Estimates for ideal, clean interfaces

Ir (110) on Ca₂PI (0001)
functional: ML-r2SCAN+rVV10
remark: this method failed a lab check: work of separation
work of separation: 0.7 J/m^2

cubic CuI (110) on LaLuO₃ (100)
functional: ML-r2SCAN+rVV10
work of separation: 0.9 J/m^2